Estimates for ideal, clean interfaces

estimated r2SCAN+rVV10 predicts that a film of indium phosphide (100) on iron diselenide (101) has a work of separation of 1.11 J m-2.
estimated r2SCAN+rVV10 gives a film of iron(II,III) oxide (110) on copper niobium selenide (110) (remark: this method failed a lab check: work of separation) a work of separation of 1.28 J m-2.
estimated r2SCAN+rVV10 gives a film of strontium metaantimonate (11-20) on hafnium disulfide (0001) a work of separation of 0.27 J m-2.
estimated r2SCAN+rVV10 gives Cmce CoGe2(110) on Cmcm YSi(001) a work of separation of 2.74 J m-2.
estimated r2SCAN+rVV10 gives Fm-3m AcH2(111) on F-43m InAs(111)A (remark: this method failed a lab check: work of separation) a work of separation of 1.31 J m-2.
estimated r2SCAN+rVV10 predicts that a film of lithium(100) on Ba3SnO(100) has a work of separation of 1.08 J m-2.
estimated r2SCAN+rVV10 predicts that a film of potassium tantalate (100) on BST50(110) [perovskite (100)] has a work of separation of 1.19 J m-2.
estimated r2SCAN+rVV10 predicts that F-43m ZnS(110) on I4/mmm Dy2O2Te(101) has a work of separation of 0.62 J m-2.
estimated r2SCAN+rVV10 gives a film of MgPdF6(01-12) on tantalum oxynitride (100) a work of separation of 1.4 J m-2.
estimated r2SCAN+rVV10 predicts that Fd-3m Pd13Te3(111) on Pnma BaSi2O5(100) (remark: this method failed a lab check: work of separation) has a work of separation of 0.89 J m-2.
estimated r2SCAN+rVV10 predicts that a film of lanthanum lutetium oxide (100) on monoclinic alumina(100) has a work of separation of 1.32 J m-2.
estimated r2SCAN+rVV10 gives a film of Hf5Ge3(10-11) on niobium tetratelluride (100) a work of separation of 2.03 J m-2.
estimated r2SCAN+rVV10 predicts that a film of CuBS2(101) on aluminum nitride (11-20) has a work of separation of 1.19 J m-2.
estimated r2SCAN+rVV10 gives a film of ruthenium(10-10) on CaAgAs(10-10) (remark: this method failed a lab check: work of separation) a work of separation of 3.1 J m-2.
estimated r2SCAN+rVV10 predicts that the nickel(001)/barium sulfate (100) interface (remark: this method failed a lab check: a work of adhesion's change between two substrates) has a work of separation of 0.71 J m-2.
estimated r2SCAN+rVV10 gives a film of cubic lanthanum aluminate (110) on barium nickelate (10-10) a work of separation of 0.98 J m-2.
estimated r2SCAN+rVV10 gives the hafnium(0001)/lead fluoride (111) interface (remark: this method failed a lab check: a work of adhesion's change between two substrates) a work of separation of 2.48 J m-2.
estimated r2SCAN+rVV10 predicts that a film of ruthenium(10-11) on tungsten diphosphide (010) has a work of separation of 4 J m-2.
estimated r2SCAN+rVV10 predicts that a film of tantalum ditelluride (20-1) on zirconium monosilicide (010) has a work of separation of 0.59 J m-2.
estimated r2SCAN+rVV10 gives Zr(0001) on LaInO3(010) (orthorhombic perovskite structure) (remark: this method failed a lab check: a work of adhesion's change between two substrates) a work of separation of 4.11 J m-2.
estimated r2SCAN+rVV10 gives a film of tungsten carbide (10-11) on Pt3Ge(112) a work of separation of 4.22 J m-2.
estimated r2SCAN+rVV10 predicts that a film of hexagonal niobium nitride (10-10) on pentaniobium trisilicide (100) has a work of separation of 2.82 J m-2.
estimated r2SCAN+rVV10 gives a film of yttrium oxyfluoride (0001) on beryllium oxide (11-20) a work of separation of 0.91 J m-2.
estimated r2SCAN+rVV10 gives a film of Cu3Au(111) on calcium telluride (100) (remark: this method failed a lab check: work of separation) a work of separation of 1.02 J m-2.
estimated r2SCAN+rVV10 gives a film of hexagonal lanthanum(0001) on SmRh(110) a work of separation of 2.33 J m-2.
estimated r2SCAN+rVV10 predicts that a film of tantalum triselenide (001) on hafnium nitride (100) has a work of separation of 1.92 J m-2.
estimated r2SCAN+rVV10 gives a film of nickel monoaluminide (110) on MgMoN2(0001) (remark: this method failed a lab check: work of separation) a work of separation of 2 J m-2.
estimated r2SCAN+rVV10 predicts that a film of nickel diantimonide (101) on body-centered cubic tungsten(100) has a work of separation of 3.18 J m-2.
estimated r2SCAN+rVV10 predicts that a film of Zr2InN(10-10) on silver thioarsenate (010) (remark: this method failed a lab check: work of separation) has a work of separation of 1.88 J m-2.
estimated r2SCAN+rVV10 predicts that a film of NbIr(101) on tantalum disulfide (0001) has a work of separation of 2.64 J m-2.
estimated r2SCAN+rVV10 predicts that R-3 Mo3Te4(10-11) on Pnma Ni2Si(100) has a work of separation of 1.89 J m-2.
estimated r2SCAN+rVV10 predicts that I222 Ag2BaSnSe4(010) on R-3m GaGeTe(0001) has a work of separation of 0.25 J m-2.